Surrogate-model predictions

monoclinic HfO2 (space group P21/c), complex of Cd in place of one Hf atom and an extra, interstitial O atom by ML-predicted HSE06 (remark: shallow levels aren't counted) → -2/-4 ionization level above the VBM 2.95 eV
tetragonal GeO2, Sn-on-Ge substitution in the first coordination shell of Sc occupying one Ge site by ML-HSE06 → binding energy for all-neutral constituents 0.06 eV
silicon, Sb on the Si sublattice immediately neighbouring Be at an interstitial site by ML-predicted HSE06 → stabilization energy of the pair in Sb_Si(+1) + Be_i(0) → Sb_Si–Be_i(+1) 0.37 eV
4H-SiC, Mg on the Si sublattice as a nearest neighbour of Ti substituting for C by ML-HSE06 → binding energy of the 0 complex 2.4 eV